Surrogate-model predictions

| compound | case | method | complex binding energy (> 0 is attractive) for (S_O–Si_O)[0] formed from S_O[0] + Si_O[0] [eV] |
|---|---|---|---|
| wurtzite BeO | S on the O site next to Si on the O site | surrogate HSE | 1.13 |